ML-r2SCAN+rVV10 with HSE06 band edges gives MoSe2 (0001) (P63/mmc) covered by Co2AlSi2 (0001) (P-3m1) (remark: this method failed a lab check) an electron barrier of 0.7 eV.
ML-r2SCAN+rVV10 with HSE06 band edges predicts that BaS (100) (Fm-3m) covered by HfIr3 (100) (Pm-3m) (remark: this method failed a lab check) has an electron barrier of 0.4 eV.